Output of a DFT surrogate (not calculations)

We ran ML-r2SCAN on MoAg12 (I4/m) and found that its B0 is 108 GPa.
When Ta3Rh3Sb4 (I-43d) is calculated with ML-r2SCAN, the B0 is 166 GPa.
We ran ML-r2SCAN+rVV10 on Sr6MnTe5 (C2/m) and found that its B0 is 34 GPa.
When Sr4Al5CuSn3Au7 (P-4m2) is calculated with ML-r2SCAN, the B0 is 76 GPa.
We ran ML-r2SCAN+rVV10 on Ac3NTeS (P21/m) and found that its B0 is 57 GPa.
When Mg2Hf (I4/mmm) is calculated with ML-PBEsol, the B0 is 54 GPa.
We ran ML-r2SCAN+rVV10 on Ba6TeSe5 (P-1) and found that its B0 is 38 GPa.
When NaMoBiO5 (P21/c) is calculated with ML-r2SCAN, the B0 is 36 GPa.
We ran ML-r2SCAN+rVV10 on Ba3Ag2 (I4/mmm) and found that its B0 is 19 GPa.
We ran ML-r2SCAN on Mg2BiPdW2O12 (P1) and found that its B0 is 130 GPa.
When SnYCuS3 (Pnma) is calculated with ML-r2SCAN, the B0 is 51 GPa.
We ran ML-r2SCAN on AlSn3HPbO9 (R-3m) and found that its B0 is 138 GPa.